Within ML-r2SCAN, Cs2 O10 W3 (space group C2/c) is found to have a bulk modulus B of 30.8 GPa.

Within ML-r2SCAN, Ca1 Cd5 Pd2 (space group Immm) is found to have a bulk modulus B of 64 GPa.

Within ML-r2SCAN, IrPO4 (space group P21/c) is found to have a formation enthalpy of -1.59 eV/atom.

Fe on Ge's site in GeC (space group R3m) was studied in an ML model of the study of a defect (r²SCAN, against HSE06's band edges) (remark: further charges may be stable), where its defect formation energy for a midgap Fermi level, minimized over the allowed atomic chemical potentials equals 2.96 eV.